Q: What does ML-r2SCAN+rVV10 give for the rhombohedral NaZnHSe (0001) surface (space group No. 166) (from the bulk band edges)?
A: The electron affinity is 1.29 eV.

Task: estimate the ML-r2SCAN+U result for the (111) surface of Ca5NiO6 (space group C2/m) (from the bulk band edges).
Answer: electron affinity 0.62 eV

Q: What does ML-r2SCAN+rVV10 give for the monoclinic Mg7Be8GaS16 (210) surface (space group No. 3) (from the bulk band edges)?
A: The electron affinity is 3.58 eV.

Task: estimate the ML-HSE06 result for the monoclinic RbNa2(OH)3 (001) surface (space group No. 11) (from the bulk band edges).
Answer: electron affinity -0.45 eV

Task: estimate the ML-r2SCAN+U result for the (11-1) surface of MnVSbO6 (space group P21/c) (from the bulk band edges).
Answer: electron affinity 5.32 eV

Q: What does ML-HSE06 give for the monoclinic Ba2LaSbO6 (10-1) surface (space group No. 14) (from the bulk band edges)?
A: The electron affinity is 0.58 eV.

Task: estimate the ML-r2SCAN+U result for the (01-12) surface of PdCoO3 (space group R-3) (from the bulk band edges).
Answer: electron affinity 4.96 eV

Q: What does ML-HSE06 give for the (21-34) surface of PbSnTe2 (space group R-3m) (from the bulk band edges)?
A: The electron affinity is 3.72 eV.

Task: estimate the ML-r2SCAN result for the (10-11) surface of Cs3NaMo2O8 (space group P-3m1) (from the bulk band edges).
Answer: electron affinity 0.92 eV

Q: What does ML-r2SCAN give for the (010) surface plane of orthorhombic HgScO(BO3) (space group No. 62) (from the bulk band edges)?
A: The electron affinity is 4.45 eV.

Task: estimate the ML-HSE06 result for the monoclinic LiAlSeS (11-1) surface (space group No. 9) (from the bulk band edges).
Answer: electron affinity 2.87 eV

Task: estimate the ML-r2SCAN result for the (0001) surface of Sb3AsSe6 (space group R3) (from the bulk band edges).
Answer: electron affinity 4.70 eV

Q: What does ML-r2SCAN give for the monoclinic BaGa2O4 (10-1) surface (space group No. 14) (from the bulk band edges)?
A: The electron affinity is 2.76 eV.

Q: What does ML-HSE06 give for the triclinic Sn5O2(AsO4)2 (011) surface (space group No. 2) (from the bulk band edges)?
A: The electron affinity is 2.58 eV.

Task: estimate the ML-r2SCAN+rVV10 result for the cubic La2CdS4 (110) surface (space group No. 227) (from the bulk band edges).
Answer: electron affinity 4.02 eV

Task: estimate the ML-HSE06 result for the (101) surface of Ba3Y2S6 (space group I4/mmm) (from the bulk band edges).
Answer: electron affinity 2.35 eV

Q: What does ML-r2SCAN give for the monoclinic RhTa7Nb7ReO40 (11-1) surface (space group No. 8) (from the bulk band edges)?
A: The electron affinity is 6.03 eV.

Q: What does ML-r2SCAN give for the orthorhombic BeAlBO4 (041) surface (space group No. 63) (from the bulk band edges)?
A: The electron affinity is 0.73 eV.

Q: What does ML-HSE06 give for the orthorhombic ScYSe3 (001) surface (space group No. 63) (from the bulk band edges)?
A: The electron affinity is 4.61 eV.

Task: estimate the ML-HSE06 result for the monoclinic Gd2P2S6 (010) surface (space group No. 14) (from the bulk band edges).
Answer: electron affinity 3.43 eV

Task: estimate the ML-HSE06 result for the triclinic MgSc2Te4 (1-13) surface (space group No. 2) (from the bulk band edges).
Answer: electron affinity 4.33 eV

Task: estimate the ML-HSE06 result for the (001) surface of GdAlO3 (space group Pnma) (from the bulk band edges).
Answer: electron affinity 0.79 eV

Q: What does ML-HSE06 give for the monoclinic Sr2La(CO3)3F (013) surface (space group No. 11) (from the bulk band edges)?
A: The electron affinity is 0.86 eV.

Task: estimate the ML-r2SCAN result for the (11-20) surface of RaMg2Sb2 (space group P-3m1) (from the bulk band edges).
Answer: electron affinity 2.61 eV